Estimates, from a fitted model

Columns: ML-estimated highest optical phonon frequency [cm⁻¹]; ML-estimated hardness [GPa]; ML-estimated θ_D [K]; ML-estimated enthalpy of formation from the elements [eV/atom]; ML-estimated bulk modulus [GPa]
Ti4Os2N: 590 11 398 -0.9 269
LaFeAsN: 540 4.9 317 -1.1 93
Tl4V2Pb2O11: 870 2.1 186 -1.6 38.0
DyCoO4: 760 9 425 -2.2 145
cubic Rb2RuF6 (No. 225): 600 2.1 211 -2.6 22.7
InCCl6: 1000 0.8 152 -0.77 9.4
Ga0.4In0.6P: 360 6.0 343 -0.42 76
Ba2Ta2O7: 860 7.8 354 -3.3 106